Machine-learning estimates, not calculations

Task: estimate the surrogate HSE06 hybrid DFT result for the Zn-O pair (Zn_C–O_C) in 4H-SiC.
Answer: binding energy (positive if they attract) (O_C(0) + Zn_C(-2) → O_C–Zn_C(-2)) 1.16 eV